# Predictions of a model fitted to DFT for materials that may not exist

We ran ML-r2SCAN+rVV10 on RaTi2P2S11 in Fdd2 and found that its distance to the next conduction band is 0.0 eV.
We ran ML-r²SCAN on Mg8Se3SF8 in C2/c and found that its distance to the next conduction band is 0.7 eV.
When beta-Na2PO3F is calculated with ML-r²SCAN, the distance to the next conduction band is 1.4 eV.
We ran ML-r2SCAN+rVV10 on Ca2HgO2Br2 in C2/m and found that its distance to the next conduction band is 1.7 eV.
When PdSO3 in Pnma is calculated with ML-r²SCAN, the distance to the next conduction band is 0.0 eV.
When the calcium cadmium tin oxide Ca3Cd3SnO8 in R-3m is calculated with ML-r²SCAN, the distance to the next conduction band is 2.6 eV.
We ran ML-r2SCAN+rVV10 on the cesium lanthanum scandium sulfide Cs2LaScS4 in P-3m1 and found that its distance to the next conduction band is 0.2 eV.
We ran ML-r²SCAN on the lithium thorium oxide Li2ThO3 in C2/c and found that its distance to the next conduction band is 0.5 eV.
When WSeS in P63mc is calculated with ML-r2SCAN+rVV10, the distance to the next conduction band is 0.3 eV.
We ran ML-r2SCAN+rVV10 on Si10H15NaO2S in Pnma and found that its distance to the next conduction band is 0.0 eV.
We ran ML-r²SCAN on CsLu(SO4)2 in P-1 and found that its distance to the next conduction band is 0.5 eV.
We ran ML-r²SCAN on Cs2H6TeO6Cl2 in P21/c and found that its distance to the next conduction band is 0.2 eV.
When the potassium scandium oxide K7Sc3O8 in P-1 is calculated with ML-r²SCAN, the distance to the next conduction band is 1.4 eV.
When the sodium aluminum tin sulfide NaAlSnS4 in Pca21 is calculated with ML-r²SCAN, the distance to the next conduction band is 0.1 eV.
When C18H22N8O2S2 in P-1 is calculated with ML-r2SCAN+rVV10, the distance to the next conduction band is 0.1 eV.
When S13H7Cl2FO2 in P4mm is calculated with ML-r2SCAN+rVV10, the distance to the next conduction band is 0.0 eV.
When the lithium silver bromide Li3AgBr4 in Pmn21 is calculated with ML-r2SCAN+rVV10, the distance to the next conduction band is 1.1 eV.
We ran ML-r2SCAN+rVV10 on KNaCaCe2S6 in R-3m and found that its distance to the next conduction band is 0.0 eV.
When Mg4Zn6Cd3Cu2S15 in C2/c is calculated with ML-r²SCAN, the distance to the next conduction band is 0.3 eV.
We ran ML-r2SCAN+rVV10 on V3O6(PO4) in P-4m2 and found that its distance to the next conduction band is 0.0 eV.
When MgZn21Cd2Se16S8 in F-43m is calculated with ML-r²SCAN, the distance to the next conduction band is 1.0 eV.
We ran ML-r²SCAN on the yttrium magnesium hydride YMg2H7 in P41212 and found that its distance to the next conduction band is 0.0 eV.
We ran ML-r²SCAN on NaPN2 in C2/c and found that its distance to the next conduction band is 0.7 eV.
When CsK2BaCl5 in Immm is calculated with ML-r2SCAN+rVV10, the distance to the next conduction band is 0.5 eV.